- a-Ba₆₁Ge₂₁Si₁₀S₈: ML-r2SCAN+rVV10 (remark: a learned potential made the glass) density 4.67 g/cm³
- β-Ga2O3/β-Al0.5In0.5GaO3 on β-Al0.25Ga1.75O3(−201): an ML model of a dielectric-dependent hybrid + spin-orbit coupling (remark: this method failed a lab check) hole barrier from the first layer into the second -0.43 eV
- tetragonal Rb₅PaI₇Cl₂ in I4mm: ML-HSE06 estimated band gap 3.25 eV
- GaAsP (P fraction 0.4375)/InAlP (In fraction 0.125) interface (substrate: AlAs₀.₃₁₂₅P₀.₆₈₇₅(001)): ML-HSE06 + spin-orbit coupling (remark: this method failed a lab check) hole barrier from the first layer into the second 0.83 eV
- amorphous 81.8La₂O₃·10.9SiO₂·7.3TeO₂: ML-r2SCAN+rVV10 (remark: a learned potential made the glass) density 6.08 g/cm³
- SrHfO3/La0.5Y0.5InO3 on LaScO3(001): an ML model of a dielectric-dependent hybrid + spin-orbit coupling (remark: this method failed a lab check) hole barrier from the first layer into the second -0.67 eV
- cubic CrSb₃ in Pm3̄m: ML-PBEsol resistivity at 300 K 34.9 μΩ cm
- monolayer PdSe2 on TaS2: ML-r2SCAN+rVV10 unrelaxed work of separation 0.31 J/m²
- monoclinic MnCa₂O₄ in P2₁/c, (101̄) facet, from the bulk band edges: ML-HSE06 ionization potential 5.85 eV
- orthorhombic KPO₃ in Pbcm, (100) facet: ML-r2SCAN+U+rVV10 ionization potential 6.10 eV
- AlGaAs₂–a-Hf₀.₈B₀.₂O₁.₉ interface: ML-r2SCAN with hybrid band edges (remark: a learned potential made the glass; this method failed a lab check) electron barrier 1.47 eV
- amorphous Nb0.8Ti0.2O1.46N0.63 on monolayer WSe2: ML-r2SCAN with hybrid band edges (remark: a learned potential made the glass; this method failed a lab check) electron barrier -0.63 eV
- NaBr (110)/AgCu₂PS₄ (010) interface: ML-r2SCAN+rVV10 (remark: this method failed a lab check) work of separation 0.32 J/m²
- Pt₂Ge–GaAs (110) interface: ML-r2SCAN with HSE06 band edges (remark: this method failed a lab check) electron barrier 0.72 eV
- orthorhombic K₃Ag₂F₇ in Ccce: ML-r2SCAN (remark: without LO-TO splitting) highest zone-center phonon frequency 431 cm⁻¹
- Ca4TiN4 in P-1, interstitial H, in the growth that favours it most: ML-r2SCAN with HSE06 band edges (remark: further charges may be stable) formation energy with Fermi level in mid gap 0.28 eV